Machine-learning estimates, not calculations

Within ML-estimated r2SCAN meta-GGA, the molybdenum–vacancy pair moving on the gallium sublattice in GaN (-2 charge state) is found to have a migration barrier of 2.67 eV.